Estimated by a model fitted to DFT

surrogate r²SCAN+rVV10 gives Zr(0001) on top of MoN-ended MoN(11−20) (remark: this method has passed no lab check, and failed one on pairs that react) a work of separation of 4.53 J/m².
surrogate r²SCAN+rVV10 gives WC-type MoP(0001) grown on C15 YPt2(111) a work of separation of 4.32 J/m².
surrogate r²SCAN+rVV10 gives Au(001) on SiO2(0001) (quartz structure) (remark: this method failed a lab check: a work of adhesion's change between two substrates) a work of separation of 0.35 J/m².
surrogate r²SCAN+rVV10 predicts that tetragonal ZrS(001) grown on C15 MgCu2(100) has a work of separation of 1.26 J/m².